# Surrogate-model predictions (not calculations)

With ML-r2SCAN, we obtain for a stack with a mixed oxide of cerium (75%) and lanthanum (25%) between amorphous SiO2 and amorphous HfO2 (remark: a learned potential made the glass; this method failed a lab check; the HfO2 is largely crystalline) a threshold shift of -0.51 V.
With ML-r2SCAN, we obtain for amorphous SiO2/HfO2 with an oxide layer of 75% W and 25% Te (remark: a learned potential made the glass; this method failed a lab check; the HfO2 is largely crystalline) a threshold shift of -0.54 V.
With ML-r2SCAN, we obtain for amorphous SiO2/HfO2 with an oxide layer of 50% Be and 50% Ge (remark: a learned potential made the glass; this method failed a lab check; the HfO2 is largely crystalline) a threshold shift of 0.09 V.
Calculations on the a-SiO2/a-HfO2 interface with PO_x interlayer with ML-r2SCAN (remark: a learned potential made the glass; this method failed a lab check; the HfO2 is largely crystalline) yield a threshold shift of -0.48 V.
With ML-r2SCAN, we obtain for a stack with a mixed oxide of thallium (75%) and lanthanum (25%) between amorphous SiO2 and amorphous HfO2 (remark: a learned potential made the glass; this method failed a lab check; the HfO2 is largely crystalline) a threshold shift of -1.06 V.
With ML-r2SCAN, we obtain for a stack with a mixed oxide of gallium (75%) and lithium (25%) between amorphous SiO2 and amorphous HfO2 (remark: a learned potential made the glass; this method failed a lab check; the HfO2 is largely crystalline) a threshold shift of -0.30 V.
With ML-r2SCAN, we obtain for amorphous SiO2/HfO2 with an oxide layer of 75% Sr and 25% Eu (remark: a learned potential made the glass; this method failed a lab check; the HfO2 is largely crystalline) a threshold shift of -1.01 V.
Calculations on amorphous SiO2/HfO2 with an oxide layer of 75% Th and 25% Li with ML-r2SCAN (remark: a learned potential made the glass; this method failed a lab check; the HfO2 is largely crystalline) yield a threshold shift of -0.59 V.
With ML-r2SCAN, we obtain for amorphous SiO2/HfO2 with an oxide layer of 75% V and 25% Sn (remark: a learned potential made the glass; this method failed a lab check; the HfO2 is largely crystalline) a threshold shift of -0.18 V.
Calculations on a stack with a mixed oxide of aluminum (50%) and tin (50%) between amorphous SiO2 and amorphous HfO2 with ML-r2SCAN (remark: a learned potential made the glass; this method failed a lab check; the HfO2 is largely crystalline) yield a threshold shift of 0.05 V.
Calculations on a stack with a mixed oxide of gallium (75%) and radium (25%) between amorphous SiO2 and amorphous HfO2 with ML-r2SCAN (remark: a learned potential made the glass; this method failed a lab check; the HfO2 is largely crystalline) yield a threshold shift of -0.37 V.
Calculations on a stack with a mixed oxide of titanium (75%) and lanthanum (25%) between amorphous SiO2 and amorphous HfO2 with ML-r2SCAN (remark: a learned potential made the glass; this method failed a lab check; the HfO2 is largely crystalline) yield a threshold shift of -0.22 V.
Calculations on a stack with a mixed oxide of bismuth (75%) and lanthanum (25%) between amorphous SiO2 and amorphous HfO2 with ML-r2SCAN (remark: a learned potential made the glass; this method failed a lab check; the HfO2 is largely crystalline) yield a threshold shift of -0.71 V.
Calculations on a stack with a mixed oxide of strontium (75%) and barium (25%) between amorphous SiO2 and amorphous HfO2 with ML-r2SCAN (remark: a learned potential made the glass; this method failed a lab check; the HfO2 is largely crystalline) yield a threshold shift of -1.23 V.
With ML-r2SCAN, we obtain for a stack with a mixed oxide of phosphorus (75%) and lutetium (25%) between amorphous SiO2 and amorphous HfO2 (remark: a learned potential made the glass; this method failed a lab check; the HfO2 is largely crystalline) a threshold shift of -0.38 V.
With ML-r2SCAN, we obtain for a stack with a mixed oxide of aluminum (50%) and lithium (50%) between amorphous SiO2 and amorphous HfO2 (remark: a learned potential made the glass; this method failed a lab check; the HfO2 is largely crystalline) a threshold shift of -0.51 V.
With ML-r2SCAN, we obtain for a stack with a mixed oxide of gallium (50%) and calcium (50%) between amorphous SiO2 and amorphous HfO2 (remark: a learned potential made the glass; this method failed a lab check; the HfO2 is largely crystalline) a threshold shift of -0.45 V.
With ML-r2SCAN, we obtain for a stack with a mixed oxide of aluminum (75%) and thulium (25%) between amorphous SiO2 and amorphous HfO2 (remark: a learned potential made the glass; this method failed a lab check; the HfO2 is largely crystalline) a threshold shift of 0.03 V.
With ML-r2SCAN, we obtain for a stack with a mixed oxide of holmium (75%) and niobium (25%) between amorphous SiO2 and amorphous HfO2 (remark: a learned potential made the glass; this method failed a lab check; the HfO2 is largely crystalline) a threshold shift of -0.23 V.
Calculations on a stack with a mixed oxide of scandium (75%) and gadolinium (25%) between amorphous SiO2 and amorphous HfO2 with ML-r2SCAN (remark: a learned potential made the glass; this method failed a lab check; the HfO2 is largely crystalline) yield a threshold shift of -0.21 V.
Calculations on a stack with a mixed oxide of vanadium (75%) and magnesium (25%) between amorphous SiO2 and amorphous HfO2 with ML-r2SCAN (remark: a learned potential made the glass; this method failed a lab check; the HfO2 is largely crystalline) yield a threshold shift of -0.20 V.
With ML-r2SCAN, we obtain for a-SiO2/PaO_x/a-HfO2 (3.6×10¹⁴ Pa atoms/cm² in the interlayer) (remark: a learned potential made the glass; this method failed a lab check; the HfO2 is largely crystalline) a threshold shift of -0.21 V.
Calculations on a stack with a mixed oxide of bismuth (75%) and terbium (25%) between amorphous SiO2 and amorphous HfO2 with ML-r2SCAN (remark: a learned potential made the glass; this method failed a lab check; the HfO2 is largely crystalline) yield a threshold shift of -0.65 V.
Calculations on a stack with a mixed oxide of boron (50%) and europium (50%) between amorphous SiO2 and amorphous HfO2 with ML-r2SCAN (remark: a learned potential made the glass; this method failed a lab check; the HfO2 is largely crystalline) yield a threshold shift of -0.34 V.
Calculations on a stack with a mixed oxide of lithium (50%) and molybdenum (50%) between amorphous SiO2 and amorphous HfO2 with ML-r2SCAN (remark: a learned potential made the glass; this method failed a lab check; the HfO2 is largely crystalline) yield a threshold shift of -0.76 V.
With ML-r2SCAN, we obtain for amorphous SiO2/HfO2 with an oxide layer of 50% Nb and 50% Be (remark: a learned potential made the glass; this method failed a lab check; the HfO2 is largely crystalline) a threshold shift of -0.03 V.
With ML-r2SCAN, we obtain for a stack with a mixed oxide of terbium (75%) and lanthanum (25%) between amorphous SiO2 and amorphous HfO2 (remark: a learned potential made the glass; this method failed a lab check; the HfO2 is largely crystalline) a threshold shift of -0.48 V.
Calculations on a stack with a mixed oxide of terbium (75%) and tantalum (25%) between amorphous SiO2 and amorphous HfO2 with ML-r2SCAN (remark: a learned potential made the glass; this method failed a lab check; the HfO2 is largely crystalline) yield a threshold shift of -0.29 V.
Calculations on a stack with a mixed oxide of actinium (50%) and thorium (50%) between amorphous SiO2 and amorphous HfO2 with ML-r2SCAN (remark: a learned potential made the glass; this method failed a lab check; the HfO2 is largely crystalline) yield a threshold shift of -0.51 V.
With ML-r2SCAN, we obtain for a stack with a mixed oxide of niobium (75%) and indium (25%) between amorphous SiO2 and amorphous HfO2 (remark: a learned potential made the glass; this method failed a lab check; the HfO2 is largely crystalline) a threshold shift of -0.18 V.
With ML-r2SCAN, we obtain for a stack with a mixed oxide of beryllium (50%) and magnesium (50%) between amorphous SiO2 and amorphous HfO2 (remark: a learned potential made the glass; this method failed a lab check; the HfO2 is largely crystalline) a threshold shift of -0.15 V.